# Estimates from a network trained on simulations for real and hypothetical materials (not simulated directly)

When the (51-1) surface of SrCa3O4 [C2/m] (from the bulk band edges) is calculated with ML-r²SCAN, the ionization energy is 4.19 eV.
When the (112) surface of Ag5Se2I [I4/mcm] (from the bulk band edges) is calculated with ML-HSE, the ionization energy is 5.52 eV.
When La2HfSe6 (001) [No. 14] (from the bulk band edges) is calculated with ML-HSE, the ionization energy is 5.24 eV.
We ran ML-HSE on CsBaCl3 (100) [No. 62] (from the bulk band edges) and found that its ionization energy is 7.89 eV.
When ZnGeS2 (001) [No. 122] (from the bulk band edges) is calculated with ML-HSE, the ionization energy is 5.47 eV.
We ran ML-HSE on Na8ZrCd3Sn3O15 (012) [No. 2] (from the bulk band edges) and found that its ionization energy is 5.80 eV.
When Cs2SrCl4 (110) [No. 212] (from the bulk band edges) is calculated with ML-r²SCAN+rVV10, the ionization energy is 6.82 eV.
We ran ML-HSE on CuHfO3 (11-20) [No. 148] (from the bulk band edges) and found that its ionization energy is 7.72 eV.